A fitted model's guesses for known or invented materials

Al3P2S (P6_3/mmc) by ML-r2SCAN+rVV10 → bulk modulus 73 GPa
monolayer InSe on ZrTe2 by ML-r2SCAN+rVV10 with HSE06 band edges (remark: this method failed a lab check) → Schottky barrier height for electrons 0.9 eV